# Neural-network predictions for possibly hypothetical materials

Ba3LuRu2O9 (space group P63/mmc) by ML-DFT-r2SCAN → bulk elastic modulus 134 GPa
hexagonal Sc10Mg2Ni7B16 (space group P6/mmm, #191) by ML-DFT-r2SCAN → bulk elastic modulus 153 GPa